Rough figures, taken from calculations and perturbed at random

approximate HSE06 predicts that C on O's site next to Sn on In's site in bixbyite In2O3 in Ia-3 has a pairing energy (C$_{O}^{••}$ + Sn$_{In}^{•}$ + e⁻ ⇌ (C$_{O}$-Sn$_{In}$)$^{••}$, positive = bound) of -0.38 eV.

approximate HSE06 gives the N-Nb pair (N$_{S}$–Nb$_{W}$) in 2H-WS$_2$ a pairing energy (E$_F$ at midgap, positive = bound) of -0.48 eV.

approximate HSE06 gives the N-vacancy pair (N$_{O}$–v$_{O}$) in HfZrO$_4$ in Pc (compositionally ordered alloy) (remark: a level of N_O–v_O may be missing) a pairing energy (N$_{O}^{•}$ + v$_{O}^{••}$ ⇌ (N$_{O}$-v$_{O}$)$^{•••}$, positive = bound) of 0.71 eV.

approximate HSE06 gives the C-vacancy pair (C$_{Si}$–v$_{Si}$) in α-quartz SiO$_2$ (remark: C_Si–v_Si(-3) may not be converged; C_Si–v_Si(-4) may not be converged; C_Si–v_Si can rearrange into a lower defect) a trap level E$_t$ − E$_v$ (−3/−4) of 5.35 eV.

approximate HSE06 gives C on Si's site next to interstitial Cl in diamond cubic Si in Fd-3m (remark: the host may rearrange around C_Si–Cl_i(0)) a trap level E$_t$ − E$_v$ (0/−1) of 1.41 eV.

approximate HSE06 predicts that an oxygen divacancy (v$_{O}$–v$_{O}$) in rutile GeO$_2$ in P4$_2$/mnm (remark: v_O–v_O(+4) may not be converged) has a pairing energy (v$_{O}^{••}$ + v$_{O}^{••}$ ⇌ (v$_{O}$-v$_{O}$)$^{••••}$, positive = bound) of -0.79 eV.

approximate HSE06 gives Ni diffusing interstitially in rhombohedral LaAlO$_3$ (q = +1, unpaired electrons: 1) a 3D migration barrier of 1.44 eV.

approximate HSE06 gives the F-vacancy pair (F$_{O}$–v$_{Ti}$) in tetragonal SrTiO$_3$ in I4/mcm (remark: sensitive to the host's soft mode; the perfect host can distort, which the reference lacks; the host may rearrange around F_O–v_Ti(+1); F_O–v_Ti can rearrange into a lower defect; the host may rearrange around v_Ti(0); v_Ti can rearrange into a lower defect) a pairing energy (F$_{O}^{•}$ + v$_{Ti}^{×}$ ⇌ (F$_{O}$-v$_{Ti}$)$^{•}$, positive = bound) of 0.26 eV.

approximate HSE06 predicts that F on O's site next to Ge on La's site in hexagonal La2O3 in P-3m1 (remark: the host may rearrange around F_O–Ge_La(-2)) has a trap level E$_t$ − E$_v$ (−2/−4) of 4.2 eV.

approximate HSE06 predicts that the Mg-vacancy pair (Mg$_{Ga}$–v$_{Ga}$) in GaP (remark: Mg_Ga–v_Ga(-1) can rearrange into a lower defect; Mg_Ga–v_Ga can rearrange into a lower defect) has a trap level E$_t$ − E$_v$ (−1/−2) of 0.82 eV.

approximate HSE06 gives the Al-Ca pair (Al$_{Ga}$–Ca$_{Ga}$) in monoclinic Ga$_2$O$_3$ a trap level E$_t$ − E$_v$ (+1/0) of 0.78 eV.

approximate HSE06 predicts that the H-H pair (H$_{i}$–H$_{i}$) in monoclinic HfO$_2$ has a trap level E$_t$ − E$_v$ (+2/0) of 3.55 eV.